# A fitted model's guesses for possibly hypothetical materials (not first-principles results)

Crystal & Symmetry & Theory & Energy of formation [eV per atom] \\
\hline
KPu2Th2TlO4 & P-42m & ML-r2SCAN+rVV10 & -2.53 \\
orthorhombic ScIrZn2 & Pmmn, no. 59 & ML-DFT-r2SCAN & -0.58 \\
monoclinic Ni2O3 & P2/m, no. 10 & ML-r2SCAN+U+rVV10 & -0.92 \\
orthorhombic BaAg5In2 & Immm, no. 71 & ML-DFT-r2SCAN & -0.16 \\